Estimates, from a fitted model

# ML-estimated elastic constant C13 [GPa]; ML-estimated bulk modulus [GPa]; ML-estimated room-temperature thermal conductivity [W m⁻¹ K⁻¹]
I4/mcm GeB₂W₅ 225 321 19.7
Rb3Ru3PbI9Cl5 8.3 13.3 0.485
B₀.₃C₂.₇N₄ 17.6 22.0 8.8
P63/mmc Nd0.92Sm0.08 18.5 32.7 8.3
Cd₀.₆Mg₀.₄ 29.8 45.5 63
BaClBr 21.9 31.6 1.05
P63/mmc CoHSe2 33.0 59 3.76
PbRe₂S₆ 26.3 57 6.6
Co₂MnTe₀.₉₄Re₀.₀₆O₆ 114 163 3.82
FeTl₆As₃O₁₂ 25.6 38.4 1.04
GeC (germanium carbide) (P6₃mc) 54 197 443
TaEuSeF₁₁ 13.6 22.2 1.17
RbTmTe2 18.6 30.4 1.64